- nickel disilicide deposited on β-Ga<sub>2</sub>O<sub>3</sub>(100): ML-r2SCAN interface energy 0.5 J/m²
- Cl2 F1 In1 Mg1 (#123): ML-r2SCAN+U hole mass 1.0 m_e
- La<sub>2</sub>O<sub>3</sub>–SiO<sub>2</sub>–ZrO<sub>2</sub>–BaO glass (56.2 mol% La<sub>2</sub>O<sub>3</sub>, 28.1 mol% SiO<sub>2</sub>, 10.9 mol% ZrO<sub>2</sub>, 4.7 mol% BaO): ML-r2SCAN+rVV10 (remark: a learned potential made the glass) formation energy -3.6 eV/atom
- Cs1 Ge3 Sb1 Te5 (#160): ML-r2SCAN mean lattice thermal conductivity with one isotope of each element at 300 K by the Boltzmann equation in r2SCAN 0.6 W/(m K)